# Values estimated by a neural network (not simulated directly)

Calculations on zinc on the cadmium site (Zn<sub>Cd</sub>) in Cd<sub>2</sub>SSe (space group P3m1, trigonal) (growth conditions most conducive to defect formation) with ML-r²SCAN+rVV10 with HSE06 band edges (remark: further charges may be stable) yield a midgap formation energy of 0.07 eV.
Calculations on the (001) surface of LaAu2Cd5 (space group Imm2) with ML-r2SCAN yield a WF of 3.73 eV.
With ML-r²SCAN+rVV10, we obtain for the Rh(001)/CrB-type YSi(111) interface (remark: this method failed a lab check) a separation work of 4.43 J/m².
Calculations on NiMo2O4 (space group Fd-3m) with ML-HSE06 yield an electronic dielectric constant of 6.20.